1. CaSnO3 (R-3c): ML-B3LYP E_form -2.39 eV/atom
2. CaMg9Au3 (C2/m): ML-r²SCAN E_form -0.38 eV/atom